Approximate values from a learned model (not first-principles results):

Formula & Symmetry & System & Functional & Lattice component of thermal conductivity (κl) [W/(m·K)] \\
\hline
SrAl₂S₄ & No. 66 & at 300 K & ML-r²SCAN & 4.3 \\
CsBaCrCdPbF₁₂ & No. 156 & at 300 K & ML-r2SCAN+U & 0.79 \\
Be2(TeO3)F2 & Pnma & at 300 K & ML-r²SCAN & 4.8 \\
CoSn(PO₄)₂ & No. 11 & at 300 K & ML-r2SCAN+U & 6.4 \\
CaCo₃O₅ & No. 63 & at 300 K & ML-r2SCAN+U & 13.0 \\
Cd₂Ga₂Te₅ & No. 204 & at 300 K & ML-r2SCAN+rVV10 & 1.36 \\
ScCl₃·6H₂O & No. 14 & at 300 K & ML-r²SCAN & 1.19 \\
Hf₃Pd₃Sb₄ & No. 220 & at 300 K & ML-r²SCAN & 1.57 \\
LiVCr₄Se₈ & No. 216 & at 300 K & ML-r²SCAN & 7.6 \\
LiLa2VO6 & P21/c & at 300 K & ML-r²SCAN & 2.38 \\
NiTa₂O₆ & No. 60 & at 300 K & ML-r2SCAN+U & 7.0 \\
GeO & Pnma & at 300 K & ML-r2SCAN+rVV10 & 10.5 \\